Values estimated by a neural network for known or invented materials (not calculations)

LiSrAs in P-6m2, No. 187, Mo on the As site (Mo_As); ML-HSE06 hybrid DFT (remark: further charges may be stable); E_CBM - E(+/0) 0.99 eV
antifluorite dimagnesium carbide, Sc on the Mg site (Sc_Mg); ML-HSE06 hybrid DFT (remark: further charges may be stable); E_CBM - E(+/0) 0.02 eV
Cu2CdGeSe2S2 in C2, No. 5, Mn on the Cu site (Mn_Cu); ML-HSE06 hybrid DFT (remark: further charges may be stable); E_CBM - E(+/0) 0.02 eV
Y3Ag3Sb4 in I-43d, No. 220, La on the Y site (La_Y); ML-DD-RSH-CAM (remark: further charges may be stable); E_CBM - E(+/0) 0.83 eV
BaV2TeO8 in P21/c, No. 14, Sb on the vanadium site (Sb_V); ML-HSE06 hybrid DFT (remark: further charges may be stable); E_CBM - E(+/0) 2.90 eV
ZnSnP2 (zinc tin phosphide) in I-42d, No. 122, P-site vacancy (V_P); ML-HSE06 hybrid DFT (remark: further charges may be stable); E_CBM - E(+/0) 1.09 eV
Cu2CdSiSeS3 in Cm, Mg on Cu's site; ML-HSE06 hybrid DFT (remark: further charges may be stable); E_CBM - E(+/0) 0.02 eV
Li3Zn2SbO6 in C2/m, No. 12, Rh on the Zn site (Rh_Zn); ML-DD-RSH-CAM (remark: further charges may be stable); E_CBM - E(+/0) 2.52 eV
cubic calcium fluoride, Eu on the Ca site (Eu_Ca); ML-r²SCAN with HSE06 band edges (remark: further charges may be stable); E_CBM - E(+/0) 4.07 eV
BiSbO4 (bismuth antimonate) in C2/c, No. 15, Sn on the Bi site (Sn_Bi); ML-r²SCAN with HSE06 band edges (remark: further charges may be stable); E_CBM - E(+/0) 2.63 eV
BAs in F-43m, S on As's site; ML-HSE06 hybrid DFT (remark: further charges may be stable); E_CBM - E(+/0) 0.22 eV
majindeite (Mg2Mo3O8), H at an interstitial site (H_i); ML-r²SCAN with HSE06 band edges (remark: further charges may be stable); E_CBM - E(+/0) 1.15 eV
KFrTe in Pnma, interstitial Fr; ML-HSE06 hybrid DFT (remark: further charges may be stable); E_CBM - E(+/0) 0.04 eV
ordered AgCd0.5Zn1.5GaS4 in P1, No. 1, Ga-site vacancy (V_Ga); ML-r²SCAN with HSE06 band edges (remark: further charges may be stable); E_CBM - E(+/0) 1.76 eV
Ca3SiO in Pnma, No. 62, Ho on the Ca site (Ho_Ca); ML-r²SCAN with HSE06 band edges (remark: further charges may be stable; 4f levels left out); E_CBM - E(+/0) 0.00 eV
BiIrS in P213, Br on S's site; ML-r²SCAN with HSE06 band edges (remark: further charges may be stable); E_CBM - E(+/0) 0.00 eV